Machine-learning estimates for materials that may not exist (not first-principles results):

Within ML-r2SCAN meta-GGA, Se as a dilute alloying solute in tin (space group I4₁/amd, #141) is found to have an enthalpy of solution from the pure element of -0.2 eV.